Neural-network predictions for real and hypothetical materials (not simulated directly)

orthorhombic Sn12Si4O31S (Fmm2, no. 42) by ML-HSE06 -> estimated band gap 2.40 eV
cubic Li4MnCl6F (F-43m, no. 216) by ML-HSE06 -> estimated band gap 0.71 eV
triclinic CoSiAg2RhS6 (P-1, no. 2) by ML-HSE06 -> estimated band gap 1.42 eV
hexagonal LaAlSi (P-6m2, no. 187) by ML-HSE06 -> estimated band gap 0.00 eV
monoclinic ZnMn(SeO4)2 (C2/m, no. 12) by ML-HSE06 -> estimated band gap 3.18 eV
rhombohedral TlBiTeSe (R3m, no. 160) by ML-HSE06 -> estimated band gap 0.66 eV
SrYInSeS3 (Pnma) by ML-HSE06 -> estimated band gap 2.62 eV
orthorhombic BeFeTeH3SeBr3 (Cmcm, no. 63) by ML-HSE06 -> estimated band gap 2.55 eV
monoclinic Cs2Li2PaS4 (C2/m, no. 12) by ML-HSE06 -> estimated band gap 2.34 eV
tetragonal Sc9As5O5 (P4/n, no. 85) by ML-HSE06 -> estimated band gap 0.00 eV
LaInO2F2 (P4mm) by ML-HSE06 -> estimated band gap 4.01 eV
MoTeI (P42/mmc) by ML-HSE06 -> estimated band gap 0.89 eV
rhombohedral V6AgTe10 (R-3m, no. 166) by ML-HSE06 -> estimated band gap 0.00 eV
triclinic Na4MnFe3(BO3)4 (P1, no. 1) by ML-HSE06 -> estimated band gap 2.96 eV
cubic EuTi2Sn2P3 (P-43n, no. 218) by ML-HSE06 -> estimated band gap 0.00 eV
orthorhombic Cs3K3Zn4I7Br7 (Aea2, no. 41) by ML-HSE06 -> estimated band gap 4.24 eV
trigonal Li2Al2As2O7 (P-3m1, no. 164) by ML-HSE06 -> estimated band gap 5.51 eV
tetragonal SrPbMo2O8 (I-4, no. 82) by ML-DD-r²SCANH with spin-orbit coupling -> estimated band gap 4.71 eV
orthorhombic Sr2MnO4 (Pnma, no. 62) by ML-HSE06 -> estimated band gap 2.76 eV
rhombohedral BiHg7S16 (R-3, no. 148) by ML-HSE06 -> estimated band gap 0.00 eV
rhombohedral CaTl2Se4 (R-3m, no. 166) by an ML model of an optimally tuned hybrid with spin-orbit coupling -> estimated band gap 0.78 eV
GdGe17Si6O47F (P1) by ML-HSE06 -> estimated band gap 5.18 eV
orthorhombic MgLiInSe3 (Pmna, no. 53) by ML-G0W0 from HSE06 with spin-orbit coupling -> estimated band gap 3.32 eV
Zn7Be8RhS16 (P1) by ML-GW (G0W0 from HSE06) -> estimated band gap 2.28 eV